Estimated by a model fitted to DFT

ML-estimated r2SCAN+rVV10 predicts that P63/mmc NbSe2(0001) on Fm-3m Au(111) has a work of separation W_sep of 0.96 J/m2. ML-estimated r2SCAN+rVV10 gives I4/mcm Co2B(110) on P21/m Ir4Si5(001) a work of separation W_sep of 5.06 J/m2. ML-estimated r2SCAN+rVV10 gives PbClF (001) (P4/nmm) with an IrO2 (100) (P4_2/mnm) overlayer (remark: this method failed a lab check: work of separation) a work of separation W_sep of 0.66 J/m2. ML-estimated r2SCAN+rVV10 predicts that Ti8C5 (01-12) (R-3m) with an YSi2 (10-10) (P6/mmm) overlayer has a work of separation W_sep of 3.01 J/m2. ML-estimated r2SCAN+rVV10 gives Im-3m Mo(111) on P63mc MgTe(10-10) (remark: this method failed a lab check: work of separation) a work of separation W_sep of 1.84 J/m2. ML-estimated r2SCAN+rVV10 gives ZnSnF6 (01-12) (R-3) with a ZrRh3 (111) (Pm-3m) overlayer (remark: this method failed a lab check: work of separation) a work of separation W_sep of 0.96 J/m2. ML-estimated r2SCAN+rVV10 gives Pm-3m RuAl(111) on P6/mmm YGa2(10-11) a work of separation W_sep of 3.84 J/m2. ML-estimated r2SCAN+rVV10 gives LaSe (100) (Fm-3m) with a Sc3InN (100) (Pm-3m) overlayer a work of separation W_sep of 1.87 J/m2. ML-estimated r2SCAN+rVV10 predicts that Ca (111) on top of A-type sesquioxide-structured La2O3 (0001) (remark: this method failed a lab check: a work of adhesion's change between two substrates) has a work of separation W_sep of 1.14 J/m2. ML-estimated r2SCAN+rVV10 gives K2SO4 (001) (Pnma) with a MoC (10-11) (P-6m2) overlayer (remark: this method failed a lab check: work of separation) a work of separation W_sep of 0.71 J/m2. ML-estimated r2SCAN+rVV10 gives BaSnO3 (110) (Pm-3m) with a Pb2ZrTiO6 (100) (I4mm) [perovskite (110)] overlayer a work of separation W_sep of 3.04 J/m2. ML-estimated r2SCAN+rVV10 predicts that HoRh (110) (Pm-3m) with a LaRh (010) (Cmcm) overlayer has a work of separation W_sep of 1.84 J/m2. ML-estimated r2SCAN+rVV10 gives Ta (110) on top of wolframite-structured InTaO4 (010) (remark: this method failed a lab check: a work of adhesion's change between two substrates) a work of separation W_sep of 3 J/m2. ML-estimated r2SCAN+rVV10 predicts that YSi2 (101) (I4_1/amd) with an Au (100) (Fm-3m) overlayer has a work of separation W_sep of 2.81 J/m2. ML-estimated r2SCAN+rVV10 gives SrZn2P2 (10-11) (P-3m1) with a Co2B (101) (I4/mcm) overlayer (remark: this method failed a lab check: work of separation) a work of separation W_sep of 2.06 J/m2. ML-estimated r2SCAN+rVV10 predicts that AlNbO4 (110) (C2/m) with a ZnTe (110) (F-43m) overlayer has a work of separation W_sep of 0.62 J/m2. ML-estimated r2SCAN+rVV10 gives LiCl (100) (Fm-3m) with a W2B (001) (I4/mcm) overlayer (remark: this method failed a lab check: work of separation) a work of separation W_sep of 0.51 J/m2. ML-estimated r2SCAN+rVV10 gives Rh (001) on top of B-terminated CuAl2-structured W2B (001) (remark: this method has passed no lab check, and failed one on pairs that react) a work of separation W_sep of 5.36 J/m2. ML-estimated r2SCAN+rVV10 gives Sc3InN (100) (Pm-3m) with a Fe2B (001) (I4/mcm) overlayer a work of separation W_sep of 3.22 J/m2. ML-estimated r2SCAN+rVV10 predicts that Au (110) (Fm-3m) with a BaNbO3 (100) (Pm-3m) overlayer has a work of separation W_sep of 1.82 J/m2. ML-estimated r2SCAN+rVV10 gives HoTl (111) (Pm-3m) with a ZrRu (111) (Pm-3m) overlayer a work of separation W_sep of 3.42 J/m2. ML-estimated r2SCAN+rVV10 predicts that V3B2 (100) (P4/mbm) with an Y2C3 (100) (I-43d) overlayer has a work of separation W_sep of 3.74 J/m2. ML-estimated r2SCAN+rVV10 gives I-42d CdSnP2(110) on Pnma GdAlO3(100) a work of separation W_sep of 0.6 J/m2. ML-estimated r2SCAN+rVV10 predicts that La2Hf2O7 (110) (Fd-3m) with a LaRh2 (110) (Fd-3m) overlayer (remark: this method failed a lab check: work of separation) has a work of separation W_sep of 1.3 J/m2.